Q: What does ML-r2SCAN give for SnHfIr2Al in #119?
A: The σ_abs/V for a small spherical nanoparticle in water at λ = 400–700 nm is 11.7 μm²/μm³.

Q: What does ML-r2SCAN give for La2Cu2O5 in C2/c?
A: The universal anisotropy index A^U is 0.65.

Task: estimate the ML-r²SCAN shifted to the HSE06 gap result for SmBe2ScS5 in C2221.
Answer: birefringence Δn at 589 nm 0.068

Q: What does ML-r²SCAN+rVV10 give for amorphous In68Sn17Zr9Nb6 oxide (remark: a learned potential made the glass)?
A: The average bond distance is 2.129 Å.

Q: What does ML-r²SCAN+U give for FeScTiO5 in #36?
A: The inverse volume compressibility is 175 GPa.

Task: estimate the ML-r2SCAN result for La2MgS4Zn3 in #115.
Answer: reflectance at 633 nm 34.2 %

Task: estimate the ML-r²SCAN+rVV10 result for Ti2WCl2O6 in P42/m.
Answer: electron DOS effective mass 2.8 m₀

Task: estimate the ML-r2SCAN result for Zn15Cd5In4C8 in #140.
Answer: lowest plasmon energy 12.3 eV

Q: What does ML-r²SCAN+rVV10 with HSE06 band edges give for the I4/m Ga2Te5(121)/P6_3/mmc YCuO2(11-20) interface?
A: The band offset CBM(Ga2Te5) − CBM(YCuO2) is -1.78 eV.

Task: estimate the ML-r²SCAN+U result for LiNiCo2O4 in #14.
Answer: volume per atom 8.76 Å3/atom

Q: What does ML-r2SCAN give for Na3HfScSN6 in #166?
A: The crystal binding energy relative to isolated atoms is 4.75 eV/atom.

Task: estimate the ML-r²SCAN+U result for Cs5Co3F14 in #14.
Answer: separation between the lowest conduction band and the next one of the same spin 0.00 eV

Q: What does ML-r2SCAN give for Li2Mg30Zn8O39 in #161?
A: The hole DOS effective mass is 6.3 m₀.

Task: estimate the ML-r²SCAN+rVV10 and r²SCAN result for Sr2MgTe3 in #2.
Answer: hole-polaron binding energy Eb 44 meV

Task: estimate the ML-r2SCAN result for Sc4Ga3Au in P4/mmm.
Answer: formation energy with SOC -0.69 eV/atom

Task: estimate the ML-r2SCAN result for YRh4ZnP2 in #123.
Answer: spectral width of the indefinite-permittivity range 0.000 eV

Q: What does ML-r2SCAN give for SrMgPt2Si4 in #166?
A: The reflectance at 650 nm is 47.1 %.

Q: What does ML-r²SCAN and HSE06 give for Na3MnH5 in #140?
A: The normal-incidence reflectivity from ε∞ is 0.075.

Task: estimate the ML-r2SCAN result for La2CuIn10 in I4/mmm.
Answer: C13 42 GPa

Q: What does ML-PBEsol give for W2PbC in P63/mmc?
A: The DOS at the Fermi level is 0.583 per eV per atom.

Task: estimate the ML-r²SCAN shifted to the HSE06 gap result for Li2CePN in #140.
Answer: birefringence Δn at 589 nm 0.72

Task: estimate the ML-r²SCAN+rVV10 result for a Fm-3m Pt(111)/I4/mmm NbPd3(112) junction, lattice match 3.
Answer: V_CPD 0.89 eV

Q: What does ML-r2SCAN give for Ca4LaMg4Ge4Au4 in #15?
A: The interband ε2 at 1 eV is 19.7.

Q: What does ML-r2SCAN give for SnB2Se3F2 in #157?
A: The total infrared intensity is 3867 km/mol.